ML estimates for materials that may not exist

We ran ML-r²SCAN on OsNiGa₃La₃ (P1̄) and found that its reflectivity at 633 nm is 53.1 %. We ran ML-r²SCAN+rVV10 with HSE06 band edges on YScO₃(100)/TlErS₂(0001) (remark: 4f levels left out) and found that its conduction band offset of YScO₃ with respect to TlErS₂ is 1.75 eV. When HfBaF₆ (R3̄) is calculated with ML-r²SCAN shifted to the HSE06 gap, the Abbe's number is 93. We ran ML-r²SCAN on PdNi₂Si₃ (P4/mmm) and found that its C66 is 94.3 GPa.